Approximate values from a learned model for known or invented materials (not first-principles results).

With ML-r2SCAN, we obtain for Ca12OsAs7O32 (space group P1, No. 1) a cohesive energy of 5.17 eV atom⁻¹. Calculations on W3(PO4)2 (space group P21/c, No. 14) with ML-r2SCAN+U and HSE06 yield a total intensity of the IR-active modes of 10488 km/mol. With ML-r2SCAN + spin-orbit coupling, we obtain for BaAl2Se4 (space group I422, No. 97) a spin splitting ΔCB of 0.1 meV. Calculations on Rb2TlI5 (space group C2, No. 5) with ML-r2SCAN+rVV10 shifted to the HSE06 gap yield a predicted onset–gap separation (E_onset − E_gap) of 0.124 eV.